Estimates, from a fitted model

# ML-estimated band gap [electron volts]; ML-estimated formation enthalpy [eV/atom]; ML-estimated characteristic Debye temperature [K]
K<sub>2</sub>Hg<sub>3</sub>Se<sub>4</sub> = 1.86 -0.67 140
Rb2V0.7Nb0.3AgTe4 = 0.83 -0.67 120
Cu<sub>0.5015</sub>Ag<sub>2.4485</sub>SbSe<sub>4</sub> = 0.56 -0.16 170
Cu<sub>2</sub>GeSe<sub>0.4</sub>S<sub>2.6</sub> = 1.53 -0.37 310
AgSe<sub>4</sub>Au = 0.67 -0.07 180
Li<sub>6</sub>CaCl<sub>8</sub> = 8.30 -2.2 350
Pd<sub>3</sub>Bi<sub>4</sub>S<sub>9</sub> = 0.84 -0.38 200
MgSnAs<sub>2</sub> = 1.11 -0.37 270
Ge<sub>2</sub>K<sub>2</sub>S<sub>8</sub>Zn<sub>3</sub> = 3.23 -1.0 250
RbLi3PbO4 = 2.66 -1.7 340
Zr6Tl5Ag0.9Cu0.1Se27 = 1.04 -0.8 170
K<sub>1.8</sub>Cs<sub>4.2</sub>CdS<sub>4</sub> = 3.02 -1.3 150
YPd<sub>2</sub>O<sub>5</sub> = 1.03 -1.6 440
Ba<sub>2</sub>Na<sub>0.95</sub>Li<sub>0.05</sub>Cu<sub>3</sub>S<sub>5</sub> = 0.41 -1.2 260
BiFO2Pb = 2.76 -1.6 200
Li<sub>2</sub>In<sub>2</sub>SeO<sub>3</sub> = 2.83 -1.8 340
K<sub>3</sub>ScCl<sub>6</sub> = 5.25 -2.4 230
AgAl<sub>0.44</sub>Ga<sub>0.56</sub>Te<sub>2</sub> = 1.66 -0.37 180
La<sub>2</sub>Co<sub>0.9</sub>Ni<sub>0.1</sub>RuO<sub>6</sub> (#14) = 0.38 -2.6 360
Cs<sub>1.25</sub>Tl<sub>0.75</sub>Sn<sub>2</sub>IBr<sub>5</sub> = 2.35 -1.1 120
CSe<sub>0.1</sub>N<sub>0.9</sub> = 4.59 0.51 300
CeTm<sub>3</sub>I<sub>2</sub>O<sub>5</sub> = 2.70 -3.4 250
MnTiS<sub>3</sub> = 0.85 -1.3 340
La<sub>3</sub>Si<sub>2</sub>IO<sub>8</sub> (#15) = 5.05 -3.4 360
BiOCl<sub>0.73</sub>I<sub>0.27</sub> = 2.21 -1.3 180
ZrSe2O8 = 4.59 -1.6 380
BiTe0.97Se0.03Cl = 0.69 -0.57 150
Ga<sub>0.98</sub>In<sub>0.02</sub>P = 2.26 -0.51 440
LiLaTi<sub>0.15</sub>Si<sub>0.85</sub>S<sub>4</sub> = 2.86 -1.7 310
Ga<sub>1.26</sub>Cu<sub>0.5</sub>S<sub>2.74</sub> = 1.88 -0.77 300
RuSi0.4Ge0.6 = 0.20 -0.48 420
HfCuTe<sub>2</sub>S = 0.52 -0.8 190